Estimates from a network trained on simulations (not simulated directly)

Q: What does ML-r²SCAN give for Eu3Co6SiP16 (#139)?
A: The magnetisation μ0M is 0.497 T.